Within ML-r2SCAN+rVV10, glassy zinc germanium tungsten oxide (Zn0.63Ge0.28W0.09O1.46) (remark: a learned potential made the glass) is found to have a formation energy of -1.74 eV per atom.

amorphous Ca62La26Ti12 oxide was studied in ML-r2SCAN+rVV10 (remark: a learned potential made the glass), where its formation energy equals -3.30 eV per atom.

Within ML-DFT (r2SCAN), glassy Ni-P-N (7 at.% P and 6 at.% N, balance Ni) (remark: a learned potential made the glass) is found to have a formation energy of 0.02 eV per atom.

glassy Ti-Pb-O (cation ratio Ti:Pb = 87:13) was studied in ML-r2SCAN+rVV10 (remark: a learned potential made the glass), where its formation energy equals -3.13 eV per atom.

glassy Se-As-Te (25 at.% As and 4 at.% Te, balance Se) was studied in ML-r2SCAN+rVV10 (remark: a learned potential made the glass), where its formation energy equals 0.03 eV per atom.

glassy S-Ge (11 at.% Ge, balance S) was studied in ML-r2SCAN+rVV10 (remark: a learned potential made the glass), where its formation energy equals -0.03 eV per atom.

glassy lutetium tantalum oxide (Lu0.63Ta0.37O1.87) was studied in ML-r2SCAN+rVV10 (remark: a learned potential made the glass), where its formation energy equals -3.51 eV per atom.

amorphous As82Fe18 oxynitride with 62% N was studied in ML-r2SCAN+rVV10 (remark: a learned potential made the glass), where its formation energy equals -0.60 eV per atom.

glassy silicon boron calcium oxide (Si0.73B0.21Ca0.06O1.835) was studied in ML-r2SCAN+rVV10 (remark: a learned potential made the glass), where its formation energy equals -2.91 eV per atom.

amorphous Si28C30H34O8 at 2.064 g/cm³ was studied in ML-r2SCAN+rVV10 (remark: a learned potential made the glass), where its formation energy equals -0.34 eV per atom.

Within ML-r2SCAN+rVV10, glassy As-Ag-Si (18 at.% Ag and 7 at.% Si, balance As) (remark: a learned potential made the glass) is found to have a formation energy of 0.12 eV per atom.

Within ML-r2SCAN+rVV10, glassy zirconium titanium strontium oxide (Zr0.7Ti0.19Sr0.11O1.89) (remark: a learned potential made the glass) is found to have a formation energy of -3.59 eV per atom.